# Machine-learning estimates

[ML-r2SCAN+rVV10] orthorhombic SrNb2O5 [Cmmm]: estimated band gap = 0.00 eV
[ML-r2SCAN+rVV10 with HSE06 band edges] cubic ordered Ga0.875Al0.125As [F-43m], arsenic antisite on the aluminum site (As_Al) (remark: further charges may be stable): (0/+1) donor level above the valence band = 0.87 eV